Estimated by a model fitted to DFT

Q: What does ML-estimated HSE06 give for an O atom at an interstitial site beside I at an O site in monoclinic HfO2 (P21/c) (remark: shallow levels aren't counted)?
A: The ε(+7/+5) above the valence band maximum is 0.29 eV.

Q: What does ML-predicted HSE06 give for the In-on-Al substitution and a single W atom replacing Al on neighbouring sites in wurtzite AlN (P63mc) (remark: shallow levels aren't counted)?
A: The +1/0 thermodynamic level (from VBM) is 3.9 eV.

Q: What does ML-predicted HSE06 give for the vanadium interstitial paired with the hydrogen interstitial in beta-silicon nitride (P6₃/m) (remark: shallow levels aren't counted)?
A: The transition level above valence band (0/-1) is 4.67 eV.

Task: estimate the ML-predicted HSE06 result for a complex of B occupying one Al site and substitutional Fe on the Al site at nearest-neighbour separation in alpha-Al2O3 (remark: shallow levels aren't counted).
Answer: +1/0 ionization level above the VBM 1.37 eV

Task: estimate the ML-HSE06 result for a nearest-neighbor pair of a Co interstitial and Te in place of one Si atom in 4H-SiC (P63mc) (remark: shallow levels aren't counted).
Answer: thermodynamic charge transition level (+3/+2) from the valence band 1.31 eV

Q: What does estimated HSE06 give for Y substituting for Si directly beside Sn on the Hf sublattice in zircon-type HfSiO4 (remark: shallow levels aren't counted)?
A: The ε(0/-1) above the valence band maximum is 1.16 eV.

Q: What does estimated HSE06 give for the nearest-neighbour configuration of one C atom in an interstitial position and the Nb-on-Ga substitution in wurtzite GaN (remark: shallow levels aren't counted)?
A: The thermodynamic charge transition level (+1/0) from the valence band is 2.42 eV.

Q: What does estimated HSE06 give for Ta on the Zn sublattice paired with Y on the Zn sublattice at nearest-neighbour distance in zinc-blende ZnSe (remark: shallow levels aren't counted)?
A: The +2/+1 thermodynamic level (from VBM) is 1.87 eV.